About these data: all values are estimated by a machine-learned model of the named method and are neither calculated nor measured. Some random noise has been added.

Next is a Ru–Co defect pair (Ru(i)–Co(i)) in h-boron nitride (#194), where estimated HSE puts the binding energy (positive if they attract) (between neutral defects) at 1.7 eV.
The estimated r2SCAN+rVV10 prediction for the work of separation of the Ru(0001)/MoO2(-101) stack with Al at 8.6 atoms per nm² between the layers (remark: this method has passed no lab check, and failed one on pairs that react) is 2.6 J/m².
As for La(111)/TiN(001) with Cr at 1.12 monolayer coverage between film and substrate (remark: not checked against measurements), the relaxed adhesion energy (work per area to split the interface, minimized over which surface keeps the impurity) with estimated r²SCAN comes out at 2.56 J/m².
Method: estimated HSE; property: Eb (energy cost of separating the pair) for neutral pair from neutral constituents; structure: the Moᵢ–Hf_{Cu} pair in cuprite dicopper oxide; value: 1.7 eV.
For a film of In(101) on Sr-terminated SrMoO3(001) with 3.8 atoms of N per square nanometre at the interface (remark: this method has passed no lab check, and failed one on pairs that react), the relaxed interfacial work of separation expected from estimated r2SCAN+rVV10 is about 1.02 J/m².
